Surrogate-model predictions

Formula & Case & Functional & Remark & (4+/3+) thermodynamic transition level below the conduction band edge [eV] \\
\hline
m-ZrO2 & defect pair of a substitutional silicon impurity at the zirconium site and a vanadium interstitial & ML-HSE06 & shallow levels aren't counted & 5.17 \\